# Surrogate-model predictions for possibly hypothetical materials (not first-principles results)

Within ML-DFT (PBEsol), Zr7Si9W14 in Pbam is found to have an energy of formation of -0.5 eV per atom.
Se on the As site (SeAs) in cubic GaAs in F-43m was studied in ML-HSE06 hybrid DFT (remark: further charges may be stable), where its transition level above valence band (+1/0) equals 1.4 eV.